Machine-learning estimates for materials that may not exist (not simulated directly).

amorphous Zr53La17Li15Ta15 oxide by ML-r2SCAN+rVV10 (remark: a learned potential made the glass) → modulus of elasticity 111 GPa
amorphous Si86La14 oxide by ML-r2SCAN (remark: a learned potential made the glass) → low-frequency dielectric constant 5.9